ML estimates for real and hypothetical materials (not simulated directly):

Q: What does ML-DFT (r2SCAN) give for tetragonal Ba4Mg3Ni (P4/mmm)?
A: The spectral reflectance R(λ) at 633 nm is 48 %.

Task: estimate the ML-DFT (r2SCAN) result for tetragonal ScTi2GaN (P4/mmm).
Answer: spectral reflectance R(λ) at 633 nm 49 %

Task: estimate the ML-DFT (r2SCAN) result for Mg6Zr5Zn4Cu2Pd3 (P4/nmm).
Answer: spectral reflectance R(λ) at 633 nm 62 %

Q: What does ML-DFT (r2SCAN) give for trigonal LaNiRhSnAl (P3m1)?
A: The spectral reflectance R(λ) at 633 nm is 51 %.

Task: estimate the ML-DFT (r2SCAN) result for orthorhombic Co4Zn (Fmmm).
Answer: spectral reflectance R(λ) at 633 nm 64 %

Task: estimate the ML-DFT (r2SCAN) result for monoclinic Ca4Al8In2Ga3O3 (C2).
Answer: spectral reflectance R(λ) at 633 nm 57 %

Q: What does ML-DFT (r2SCAN) give for InNi2Te (P4/mmm)?
A: The spectral reflectance R(λ) at 633 nm is 53 %.

Task: estimate the ML-DFT (r2SCAN) result for tetragonal Zn3Ga2CuRh6 (P4/mmm).
Answer: spectral reflectance R(λ) at 633 nm 51 %

Q: What does ML-DFT (r2SCAN) give for tetragonal Ni4Co3 (I4/mmm)?
A: The spectral reflectance R(λ) at 633 nm is 66 %.

Task: estimate the ML-DFT (r2SCAN) result for orthorhombic HoIrSi2 (Cmcm).
Answer: spectral reflectance R(λ) at 633 nm 52 %

Task: estimate the ML-DFT (r2SCAN) result for tetragonal Y3NiPd2 (P4/mmm).
Answer: spectral reflectance R(λ) at 633 nm 54 %

Q: What does ML-DFT (r2SCAN) give for tetragonal SrIr4SiIn (I-4m2)?
A: The spectral reflectance R(λ) at 633 nm is 58 %.

Q: What does ML-DFT (r2SCAN) give for Zr2Th3Si2 (R3m)?
A: The spectral reflectance R(λ) at 633 nm is 61 %.

Task: estimate the ML-DFT (r2SCAN) result for rhombohedral SrRh3 (R-3m).
Answer: spectral reflectance R(λ) at 633 nm 68 %

Q: What does ML-DFT (r2SCAN) give for orthorhombic Y3MgIr2PtZn2 (Amm2)?
A: The spectral reflectance R(λ) at 633 nm is 58 %.

Q: What does ML-DFT (r2SCAN) give for La9Ga12Si8Au10 (P-3m1)?
A: The spectral reflectance R(λ) at 633 nm is 54 %.